Compound, Space group, System, Functional, Remark, Result
(101) CuGaCrO4 surface, No. 62, -, ML-DFT-r2SCAN, -, ionization potential (IP) 5.14 eV
In0.75Ga0.25As0.875Sb0.125/In0.625Al0.375Sb on GaSb(110), -, -, ML-HSE06 + spin-orbit coupling, this method failed a lab check, hole barrier from the first layer into the second layer -0.54 eV
BaAl2Te2Se2, Cccm, temperature: 300, ML-DFT-r2SCAN, -, "isotope-pure κph at T = 300 K, averaged over directions (BTE, r2SCAN) 1.41 W m-1 K-1"
two-layer TaS2Br2, -, -, ML-r2SCAN+rVV10, this method failed a lab check, work of separation 0.224 J m⁻²
(010) Li2Ac3Sb4Au surface, No. 2, -, ML-DFT-r2SCAN, -, ionization potential (IP) 3.82 eV
amorphous 29.9Al2O3·46.8ZrO2·15.6HfO2·7.8SiO2, -, -, ML-r2SCAN+rVV10, a learned potential made the glass, Young's modulus of elasticity 141 GPa
Ca2La3Si5Ge5Ru5, No. 1, -, ML-DFT-r2SCAN, -, K0 101 GPa
LiAsC, P63mc, -, ML-r2SCAN+rVV10, -, G 26.9 GPa